Ba3LaMnCrO8 (Amm2), at 300 K
functional: ML-r²SCAN+U
lattice thermal conductivity without isotope scattering: 5.6 W/(m K)

orthorhombic BaCuInSe3 (No. 63), for T = 300 K
functional: ML-r²SCAN+rVV10
lattice thermal conductivity without isotope scattering: 1.16 W/(m K)

TlPbTa3SeO10F2 (P212121)
functional: ML-r2SCAN meta-GGA
lattice contribution to the thermal conductivity at 300 K (directional average, single isotope per element, r2SCAN + BTE): 0.71 W/(m K)

rhombohedral Ba3CdIrO6 (No. 167), for T = 300 K
functional: ML-r2SCAN meta-GGA
lattice thermal conductivity without isotope scattering: 3.3 W/(m K)

Sr2Co(TeO3)3 (P21), at 300 K
functional: ML-r²SCAN+U
lattice thermal conductivity without isotope scattering: 0.83 W/(m K)

monoclinic AgSbS2 (silver antimony sulfide) (No. 15), for T = 300 K
functional: ML-r2SCAN meta-GGA
lattice thermal conductivity without isotope scattering: 0.70 W/(m K)

Ra2OS (R3m)
functional: ML-r²SCAN+rVV10
lattice contribution to the thermal conductivity at 300 K (directional average, single isotope per element, r2SCAN + BTE): 2.87 W/(m K)

trigonal NaMgPaP3 (No. 149)
functional: ML-r2SCAN meta-GGA
lattice contribution to the thermal conductivity at 300 K (directional average, single isotope per element, r2SCAN + BTE): 2.98 W/(m K)

monoclinic Be2Si2SbAs3 (No. 7)
functional: ML-r²SCAN+rVV10
lattice contribution to the thermal conductivity at 300 K (directional average, single isotope per element, r2SCAN + BTE): 67 W/(m K)

monoclinic Cs3TaNb2O6F6 (No. 7), for T = 300 K
functional: ML-r2SCAN meta-GGA
lattice thermal conductivity without isotope scattering: 1.25 W/(m K)

tetragonal CdSnAs2 (cadmium tin arsenide) (No. 122)
functional: ML-r²SCAN+rVV10
lattice contribution to the thermal conductivity at 300 K (directional average, single isotope per element, r2SCAN + BTE): 7.8 W/(m K)

tetragonal Mg2SeO (No. 122), for T = 300 K
functional: ML-r2SCAN meta-GGA
lattice thermal conductivity without isotope scattering: 13.7 W/(m K)

orthorhombic CsDySe2 (No. 51), temperature: 300
functional: ML-r²SCAN+rVV10
lattice contribution to the thermal conductivity at 300 K (directional average, single isotope per element, r2SCAN + BTE): 2.17 W/(m K)

triclinic Pb2CaWO6 (No. 2), for T = 300 K
functional: ML-r2SCAN meta-GGA
lattice thermal conductivity without isotope scattering: 0.93 W/(m K)

Ti2S2Se6 (P21/c)
functional: ML-r²SCAN+rVV10
lattice contribution to the thermal conductivity at 300 K (directional average, single isotope per element, r2SCAN + BTE): 2.08 W/(m K)

orthorhombic Ba2MnTcO6 (No. 42), for T = 300 K
functional: ML-r²SCAN+U
lattice thermal conductivity without isotope scattering: 3.7 W/(m K)

orthorhombic CsDyZnTe3 (No. 63), temperature: 300
functional: ML-r²SCAN+rVV10
lattice contribution to the thermal conductivity at 300 K (directional average, single isotope per element, r2SCAN + BTE): 1.10 W/(m K)

YGa3(BO3)4 (R32), at 300 K
functional: ML-r2SCAN meta-GGA
lattice thermal conductivity without isotope scattering: 5.1 W/(m K)

cubic CaGa2O4 (calcium gallate) (No. 227), temperature: 300
functional: ML-r2SCAN meta-GGA
lattice contribution to the thermal conductivity at 300 K (directional average, single isotope per element, r2SCAN + BTE): 5.7 W/(m K)

BaZnF4 (I41/a), temperature: 300
functional: ML-r2SCAN meta-GGA
lattice contribution to the thermal conductivity at 300 K (directional average, single isotope per element, r2SCAN + BTE): 1.17 W/(m K)

monoclinic Ta4MoSO15 (No. 5), for T = 300 K
functional: ML-r2SCAN meta-GGA
lattice thermal conductivity without isotope scattering: 2.84 W/(m K)

monoclinic Ba12Ta3Ni2Ag3Bi2O30 (No. 8), for T = 300 K
functional: ML-r²SCAN+U
lattice thermal conductivity without isotope scattering: 1.45 W/(m K)

orthorhombic Ga4Se2Te (No. 58), temperature: 300
functional: ML-r²SCAN+rVV10
lattice contribution to the thermal conductivity at 300 K (directional average, single isotope per element, r2SCAN + BTE): 1.45 W/(m K)

monoclinic Li4PdGeO6 (No. 6), temperature: 300
functional: ML-r2SCAN meta-GGA
lattice contribution to the thermal conductivity at 300 K (directional average, single isotope per element, r2SCAN + BTE): 17.5 W/(m K)

tetragonal Mg6Cd2SeS7 (No. 139), temperature: 300
functional: ML-r2SCAN meta-GGA
lattice contribution to the thermal conductivity at 300 K (directional average, single isotope per element, r2SCAN + BTE): 4.2 W/(m K)

orthorhombic Mg3V2O8 (magnesium orthovanadate) (No. 64)
functional: ML-r2SCAN meta-GGA
lattice contribution to the thermal conductivity at 300 K (directional average, single isotope per element, r2SCAN + BTE): 10.1 W/(m K)

behierite (tantalum borate), for T = 300 K
functional: ML-r2SCAN meta-GGA
lattice thermal conductivity without isotope scattering: 44 W/(m K)

monoclinic Cs7AsTe2 (No. 11), temperature: 300
functional: ML-r²SCAN+rVV10
lattice contribution to the thermal conductivity at 300 K (directional average, single isotope per element, r2SCAN + BTE): 0.304 W/(m K)

orthorhombic Mg6Zn5Hg3TeSeS12 (No. 25), temperature: 300
functional: ML-r2SCAN meta-GGA
lattice contribution to the thermal conductivity at 300 K (directional average, single isotope per element, r2SCAN + BTE): 3.02 W/(m K)

Sc2ZrWO8 (I-4), at 300 K
functional: ML-r2SCAN meta-GGA
lattice thermal conductivity without isotope scattering: 2.84 W/(m K)

triclinic Ca6TiMnGeO12 (No. 2)
functional: ML-r2SCAN meta-GGA
lattice contribution to the thermal conductivity at 300 K (directional average, single isotope per element, r2SCAN + BTE): 3.7 W/(m K)

Al8Zn5Ge5N18 (Pnna)
functional: ML-r2SCAN meta-GGA
lattice contribution to the thermal conductivity at 300 K (directional average, single isotope per element, r2SCAN + BTE): 39 W/(m K)